{"formula": "Pd2AlTa2Li", "sg": "#194", "xc": "ML-r2SCAN", "states at Fermi level [per eV per atom]": 0.587}